Estimates, from a fitted model

# ML-estimated volume per atom [Å³]; ML-estimated heat of formation [eV/atom]; ML-estimated heat conductivity [W/(m K)]; ML-estimated highest phonon frequency [cm^-1]
As4Cs2Mn3O14 16.0 -1.8 2.04 950
Gd0.7488Y0.0312Yb0.1Er0.02Sc0.1VO4 13.6 -3.1 5.4 910
Hf0.99La0.01N (Fm-3m) 11.6 -1.9 59 520
AsGe2LiO6 12.5 -1.9 2.52 970
Na2AsCoF7 13.7 -2.5 1.12 630
Bi3H18K5N2O21Te6 13.9 -1.1 0.86 2400
ZnOsO4 10.8 -1.3 4.81 770
PH6CN3Cl6 16.3 -0.50 1.25 3100
Al2PC4N4S4F6 17.8 -1.2 2.39 2100
SiP3S11O 25 -0.47 1.64 900
Cr5KSe8 (C2/m) 21 -0.8 1.79 300
CsNaO5Sb 17.2 -1.4 1.36 850
CMn2W 10.8 -0.11 19.8 590
F6O3Rb2Ta2 16.4 -3.2 1.06 930
AlTeS2Br5N2 29 -0.33 1.00 1100
Cl3Ge3MnRbTe3 30 -0.78 0.76 290
Yb3Mg0.4Ag3.6 25 -0.33 29.1 180
BrH2I2MgO2Pb2 (I41/acd) 22 -1.2 0.66 1700
KLa2O6Ta (C2/m) 15.7 -3.3 1.90 760
InNdNi2 18.7 -0.40 18.8 220
O6SbSr2Y 14.0 -3.0 3.14 740
InGa (P2/m) 23 -0.04 61 150
DyO6Sr2Ta 14.2 -3.5 2.49 810
AlFO3S 12.6 -2.4 4.08 1100